# Values estimated by a neural network for materials that may not exist (not simulated directly)

Task: estimate the ML-r2SCAN+rVV10 result for monoclinic LiTl2In3F12 (P2_1/c, #14).
Answer: formation energy -2.71 eV atom⁻¹

Q: What does ML-r²SCAN give for Ti2Cr6SiB4 (Cc)?
A: The formation energy is -0.42 eV atom⁻¹.